Rough figures, taken from calculations and perturbed at random

A pair made of a N interstitial and C on the Si site in 4H-carborundum was studied in approximate HSE06 hybrid DFT (remark: C_Si–N_i(+1) can rearrange into a lower defect; the host may rearrange around C_Si–N_i(+1); C_Si–N_i(0) can rearrange into a lower defect; C_Si–N_i can rearrange into a lower defect), where its (+/0) level relative to the valence band maximum equals 1.02 eV.
Within approximate HSE06 hybrid DFT, a pair made of Si at the Hf position and Ba at the Hf position in m-hafnium(IV) oxide (remark: the host may rearrange around Ba_Hf–Si_Hf(+1); a lower state of Ba_Hf–Si_Hf(+1) may be missing; the host may rearrange around Ba_Hf–Si_Hf(0)) is found to have a (+/0) level relative to the valence band maximum of 0.54 eV.
A pair made of N at the O position and N at the O position in zirconium(IV) silicate (ZrSiO$_{4}$) (I4$_{1}$/amd) was studied in approximate HSE06 hybrid DFT (remark: the host may rearrange around N_O–N_O(+3)), where its complex binding energy ((N$_{O}$-N$_{O}$)$^{3+}$ from N$_{O}^{+}$ + N$_{O}^{2+}$, positive if bound) equals 3.91 eV.
Within approximate HSE06 hybrid DFT, a pair made of a K interstitial and Ge at the Si position in alpha-quartz silicon(IV) oxide (P3$_{2}$21) (remark: the host may rearrange around Ge_Si–K_i(-1); the host may rearrange around K_i(-1)) is found to have a complex binding energy ((Ge$_{Si}$-K$_{i}$)$^{-}$ from Ge$_{Si}^{0}$ + K$_{i}^{-}$, positive if bound) of 3.2 eV.
Migration of the Au interstitial in aluminum(III) oxide (Al$_{2}$O$_{3}$) (C2/m) (θ-phase, charge state +1) was studied in approximate r2SCAN meta-GGA, where its migration energy (E$_{m}$) parallel to [0 1 0] equals 0.48 eV.
A pair made of Y at the Zr position and Mg at the Zr position in monoclinic zirconium(IV) oxide (P2$_{1}$/c) was studied in approximate HSE06 hybrid DFT (remark: the host may rearrange around Mg_Zr–Y_Zr(+1)), where its (+/0) level relative to the valence band maximum equals 1.11 eV.
Si-vacancy-assisted migration of Si-site O in elemental silicon (Si) (charge state -1, unpaired electrons: 1) was studied in approximate r2SCAN meta-GGA (remark: The program warned of excitonic_instability at the lowest form or on the highest hop, so an electronic state may not be the lowest; In HSE06 the form with 3 unpaired electrons is 0.09 eV lower, and its own barrier is 2.28 eV), where its barrier to long-range migration in three dimensions equals 1.54 eV.
A pair made of a vacant Mg site and Ti at the Mg position in magnesium monoxide (MgO) was studied in approximate HSE06 hybrid DFT, where its complex binding energy ((Ti$_{Mg}$-Va$_{Mg}$)$^{2+}$ from Ti$_{Mg}^{2+}$ + Va$_{Mg}^{0}$, positive if bound) equals 0.33 eV.
Within approximate HSE06 hybrid DFT, a pair made of B at the Ga position and B at the Ga position in gallium mononitride (GaN) is found to have a complex binding energy (neutral pair from neutral constituents, positive if bound) of -0.79 eV.
Ga on Hf's site next to La on Zr's site in HfZrO4 (Pc) (an ordered alloy) was studied in approximate HSE06 hybrid DFT (remark: the host may rearrange around Ga_Hf–La_Zr(0)), where its complex binding energy ((Ga$_{Hf}$-La$_{Zr}$)$^{0}$ from Ga$_{Hf}^{0}$ + La$_{Zr}^{0}$, positive if bound) equals 1.31 eV.
F on O's site next to a vacancy of Hf in HfSiO4 (I41/amd) was studied in approximate HSE06 hybrid DFT (remark: F_O–v_Hf(-5) has rearranged away from the named sites; the host may rearrange around F_O–v_Hf(-5); F_O–v_Hf(-5) may not be converged), where its (3-/5-) level relative to the valence band maximum equals 6.86 eV.
F on O's site next to Ti on Ga's site in β-Ga2O3 (C2/m) was studied in approximate HSE06 hybrid DFT, where its complex binding energy (Fermi level at the host's own trapped hole's level, positive if bound) equals -0.57 eV.
A pair made of Ti at the Al position and Hf at the Al position in aluminium nitride (AlN) was studied in approximate HSE06 hybrid DFT, where its (+/0) level's depth below the conduction band minimum equals 1.08 eV.
Within approximate HSE06 hybrid DFT, a pair made of an O interstitial and a F interstitial in germanium (Ge) is found to have a complex binding energy (E$_{F}$ at the CBM, positive if bound) of 0.34 eV.
Within approximate r2SCAN meta-GGA, migration of the Sn interstitial in gallium monophosphide (GaP) (charge state 0) is found to have a barrier to long-range migration in three dimensions of 1.43 eV.
A pair made of Ge at a substitutional site and B at a substitutional site in cubic diamond (carbon) was studied in approximate HSE06 hybrid DFT, where its complex binding energy (neutral pair from neutral constituents, positive if bound) equals 0.04 eV.